Machine-learning estimates, not calculations

face-centered cubic Pd(100) on rhombohedral Ti$_{8}$C$_{5}$(01$\bar{1}$2) | estimated r2SCAN+rVV10 | separation work 4.09 J/m2
orthorhombic YGe(010) on rhombohedral NiTiO$_{3}$(0001) | estimated r2SCAN+rVV10 (remark: this method failed a lab check: work of separation) | separation work 2.47 J/m2